Estimated by a model fitted to DFT

{"formula": "LaSb (100) (Fm-3m)/BaSi2O5 (100) (Pnma) interface", "xc": "surrogate r2SCAN+rVV10", "remark": "this method failed a lab check: work of separation", "W_sep [J m⁻²]": 0.55}
{"formula": "V6Si5 (010) (Ibam)/GaF3 (10-14) (R-3c) interface", "xc": "surrogate r2SCAN+rVV10", "remark": "this method failed a lab check: work of separation", "W_sep [J m⁻²]": 1.93}
{"formula": "Ta5Si3 (101) (I4/mcm)/B13C2 (0001) (R-3m) interface", "xc": "surrogate r2SCAN+rVV10", "W_sep [J m⁻²]": 4.38}
{"formula": "Fm-3m ThP(100) on Pm-3m RbGeI3(100)", "xc": "surrogate r2SCAN+rVV10", "remark": "this method failed a lab check: work of separation", "W_sep [J m⁻²]": 0.68}
{"formula": "RhTe (10-10) (P63/mmc)/InS (100) (Pnnm) interface", "xc": "surrogate r2SCAN+rVV10", "remark": "this method failed a lab check: work of separation", "W_sep [J m⁻²]": 0.41}
{"formula": "Mo2C (101) (Pbcn)/V (100) (Im-3m) interface", "xc": "surrogate r2SCAN+rVV10", "W_sep [J m⁻²]": 5.94}
{"formula": "Re (0001) deposited on TiAl-ended Ti3AlC (001)", "xc": "surrogate r2SCAN+rVV10", "remark": "this method has passed no lab check, and failed one on pairs that react", "W_sep [J m⁻²]": 4.02}
{"formula": "Cu6Sn5 (001) (C2/c)/TbHg (100) (Pm-3m) interface", "xc": "surrogate r2SCAN+rVV10", "W_sep [J m⁻²]": 2.71}
{"formula": "Y5Ge3 (10-10) (P63/mcm)/MoO2 (100) (P42/mnm) interface", "xc": "surrogate r2SCAN+rVV10", "W_sep [J m⁻²]": 2.96}
{"formula": "Fm-3m Ni(100) on P-3m1 Ta2C(10-10)", "xc": "surrogate r2SCAN+rVV10", "W_sep [J m⁻²]": 5.76}
{"formula": "Fm-3m Ir(110) on Pnma CaZrO3(001)", "xc": "surrogate r2SCAN+rVV10", "remark": "this method failed a lab check: work of separation", "W_sep [J m⁻²]": 2.07}
{"formula": "Pnma TiSi(210) on I4/mcm V5Si3(101)", "xc": "surrogate r2SCAN+rVV10", "W_sep [J m⁻²]": 3.5}
{"formula": "PdTe (10-10) (P63/mmc)/V2Se9 (110) (C2/c) interface", "xc": "surrogate r2SCAN+rVV10", "remark": "this method failed a lab check: work of separation", "W_sep [J m⁻²]": 0.4}
{"formula": "Fm-3m HfN(100) on I41md NbP(101)", "xc": "surrogate r2SCAN+rVV10", "W_sep [J m⁻²]": 2.81}
{"formula": "Ba (110) deposited on Ta2O5 (110)", "xc": "surrogate r2SCAN+rVV10", "remark": "this method failed a lab check: a work of adhesion's change between two substrates", "W_sep [J m⁻²]": 1.74}
{"formula": "AlF3 (10-14) (R-3c)/Si3N4 (10-10) (P63/m) interface", "xc": "surrogate r2SCAN+rVV10", "W_sep [J m⁻²]": 0.95}
{"formula": "P63/mmc Zn(0001) on I-42d AgAlTe2(110)", "xc": "surrogate r2SCAN+rVV10", "remark": "this method failed a lab check: work of separation", "W_sep [J m⁻²]": 0.55}
{"formula": "Sr (001) deposited on NaCl (110)", "xc": "surrogate r2SCAN+rVV10", "remark": "this method failed a lab check: a work of adhesion's change between two substrates", "W_sep [J m⁻²]": 0.44}
{"formula": "Co2MnSn (111) (Fm-3m)/PtSi (101) (Pnma) interface", "xc": "surrogate r2SCAN+rVV10", "W_sep [J m⁻²]": 3.71}
{"formula": "F-43m GaP(110) on Pm-3m Rb3AuO(110)", "xc": "surrogate r2SCAN+rVV10", "W_sep [J m⁻²]": 0.46}
{"formula": "RbSmS2 (0001) (R-3m)/Na2S (111) (Fm-3m) interface", "xc": "surrogate r2SCAN+rVV10", "W_sep [J m⁻²]": 0.48}
{"formula": "Dy (10-11) (P63/mmc)/CoGa3 (001) (P42/mnm) interface", "xc": "surrogate r2SCAN+rVV10", "W_sep [J m⁻²]": 3.05}
{"formula": "TiSi2 (010) (Cmcm)/YOF (01-12) (R-3m) interface", "xc": "surrogate r2SCAN+rVV10", "remark": "this method failed a lab check: work of separation", "W_sep [J m⁻²]": 1.15}
{"formula": "YB12 (111) (Fm-3m)/AgAlSe2 (101) (I-42d) interface", "xc": "surrogate r2SCAN+rVV10", "remark": "this method failed a lab check: work of separation", "W_sep [J m⁻²]": 1.27}